Properties predicted by machine learning for materials that may not exist (not calculations)

| Compound | Method | VBO (MgBr₂ relative to RbLuO₂) [eV] |
|---|---|---|
| MgBr₂(0001) deposited on RbLuO₂(101̄4) | ML-r2SCAN+rVV10 with HSE06 band edges | -3.2 |